Estimates for ideal, clean interfaces

{"compound": "hexagonal Ti2InN(0001)/cubic MgAu(111)", "method": "ML-estimated r2SCAN+rVV10", "work of separation W_sep [J m-2]": 3.3}
{"compound": "orthorhombic ScGe2(021)/tetragonal Mn2Au(110)", "method": "ML-estimated r2SCAN+rVV10", "work of separation W_sep [J m-2]": 2.3}
{"compound": "tetragonal NbP(001)/cubic LiCl(100)", "method": "ML-estimated r2SCAN+rVV10", "remark": "this method failed a lab check: work of separation", "work of separation W_sep [J m-2]": 0.8}
{"compound": "hexagonal HfB2(0001)/pyrite-type PdAs2(111)", "method": "ML-estimated r2SCAN+rVV10", "work of separation W_sep [J m-2]": 3.8}
{"compound": "B2 HoMg(110)/CsCl-type NdCd(111)", "method": "ML-estimated r2SCAN+rVV10", "work of separation W_sep [J m-2]": 2}
{"compound": "P42/mnm CrO2(101) on R-3m Ti8C5(0001)", "method": "ML-estimated r2SCAN+rVV10", "work of separation W_sep [J m-2]": 5.4}
{"compound": "cubic Ca(111)/paraelectric BaAl2O4(10-10)", "method": "ML-estimated r2SCAN+rVV10", "remark": "this method failed a lab check: work of separation", "work of separation W_sep [J m-2]": 1.7}
{"compound": "rhombohedral Y2C(0001)/orthorhombic FeAl3Si2(100)", "method": "ML-estimated r2SCAN+rVV10", "work of separation W_sep [J m-2]": 2.5}
{"compound": "Fm-3m Cu(100) on Amm2 BaTiO3(100)", "method": "ML-estimated r2SCAN+rVV10", "remark": "this method failed a lab check: work of separation", "work of separation W_sep [J m-2]": 1.4}
{"compound": "orthorhombic Rh2S3(100)/cubic ZnSe2(100)", "method": "ML-estimated r2SCAN+rVV10", "work of separation W_sep [J m-2]": 1.1}
{"compound": "I4/mcm Pt3Ge(211) on Fm-3m Ir(111)", "method": "ML-estimated r2SCAN+rVV10", "work of separation W_sep [J m-2]": 3.9}
{"compound": "cubic Laves phase HfMo2(100)/tetragonal Zr5Te4(110)", "method": "ML-estimated r2SCAN+rVV10", "work of separation W_sep [J m-2]": 2.2}